Surrogate-model predictions

{"formula": "Nb2C(011)/Sn(100)", "xc": "surrogate r²SCAN+rVV10", "work of separation [J/m²]": 2.33}
{"formula": "Mg(10-10)/GdGaO3(110)", "xc": "surrogate r²SCAN+rVV10", "remark": "this method failed a lab check: work of separation", "work of separation [J/m²]": 1.55}